Estimates for ideal, clean interfaces

ML-r2SCAN+rVV10 run on R-3m SrNiF6(11-20) on I41/amd YPO4(100) finished: work per unit area to separate the interface into two free surfaces = 0.41 J/m²
ML-r2SCAN+rVV10 run on Ag(100) deposited on YPd₃(111) finished: work per unit area to separate the interface into two free surfaces = 2.5 J/m²
ML-r2SCAN+rVV10 run on Ru(0001) bonded to Y-terminated aluminium diboride-structured YB₂(0001) (remark: this method has passed no lab check, and failed one on pairs that react) finished: reversible work per unit area to separate the interface into two free surfaces = 3.82 J/m²
ML-r2SCAN+rVV10 run on PtSn₂(110) deposited on Ga₂AsP(100) [zincblende (110)] (remark: this method failed a lab check: work of separation) finished: work per unit area to separate the interface into two free surfaces = 0.86 J/m²
ML-r2SCAN+rVV10 run on Be(0001) deposited on Zn₂SnO₄(101) [spinel (111)] (remark: this method failed a lab check: work of separation) finished: work per unit area to separate the interface into two free surfaces = 2.39 J/m²
ML-r2SCAN+rVV10 run on NbIr(101) deposited on TiSi₂(010) [Cmcm] finished: work per unit area to separate the interface into two free surfaces = 4.48 J/m²
ML-r2SCAN+rVV10 run on Be(101̄1) deposited on CoB(210) finished: work per unit area to separate the interface into two free surfaces = 4.1 J/m²
ML-r2SCAN+rVV10 run on Sc(0001) bonded to C-terminated tungsten carbide-structured WC(0001) (remark: this method has passed no lab check, and failed one on pairs that react) finished: reversible work per unit area to separate the interface into two free surfaces = 7.85 J/m²